Machine-learning estimates for real and hypothetical materials.

With ML-r²SCAN+rVV10 with HSE06 band edges, we obtain for Ti(11-20)/1L MoSe2 (remark: this method failed a lab check) a Schottky barrier height for electrons of 1.02 eV.
Calculations on ZrN(100)/1L HfSe2 with ML-r²SCAN+rVV10 with HSE06 band edges (remark: this method failed a lab check) yield a Schottky barrier height for electrons of 0.13 eV.
Calculations on monolayer MoSSe (S side down) on Ru(0001) with ML-r²SCAN+rVV10 with HSE06 band edges (remark: this method failed a lab check) yield a Schottky barrier height for electrons of 0.64 eV.
Calculations on monolayer antimonene on Ru(10-11) with ML-r²SCAN+rVV10 with HSE06 band edges (remark: this method failed a lab check) yield a Schottky barrier height for electrons of 0.95 eV.